Neural-network predictions for possibly hypothetical materials:

According to ML-r2SCAN, monoclinic intermetallic SrPdSn(0 0 1) surface (P21/c) has a WF of 3.41 eV.